Estimated by a model fitted to DFT

When a Tl₂PtCl₆ (110)/RbHoSe₂ (101̄1) stack is calculated with surrogate r²SCAN+rVV10, the work of separation is 0.4 J/m².
We ran surrogate r²SCAN+rVV10 on a GaSb (100)/NaRhO₂ (101̄4) stack and found that its work of separation is 1.3 J/m².
When Pnma TlAgTe(100) on P4/nmm PrOI(001) is calculated with surrogate r²SCAN+rVV10, the work of separation is 0.2 J/m².
When a Ta₅N₆ (0001)/SrGa₄ (112) stack is calculated with surrogate r²SCAN+rVV10, the work of separation is 2.1 J/m².